This document contains no calculations or measurements, only machine-learned estimates of what each named method would give. Some random noise has been added.

For Pd2Si(11-21) (Fe2P structure) covered first with C at a dose of 1.2e15 cm^-2 and then with Sn(100) (remark: not checked against measurements), the relaxed work of separation expected from estimated r2SCAN is 0.73 J/m2.
The short answer is that the estimated HSE06 pair stabilization energy (energy saved by combining two neutral defects into a neutral complex) for Bi at a site normally held by Si directly beside N substituting for Si in SiGe is 0.9 eV.
At the estimated r2SCAN level, the impurity-modified work of separation for the Au(001)/IrO2(110) (rutile structure) interface after the addition of 3/4 ML of P (remark: not checked against measurements) is about 1.3 J/m2.
The value we adopt for the estimated HSE06 pair dissociation energy (energy needed to split the neutral pair into isolated neutral defects) of the Zn_Si substitutional defect next to the Si vacancy in SiGe, ordered as zinc blende (the real alloy is random) is 1.1 eV.
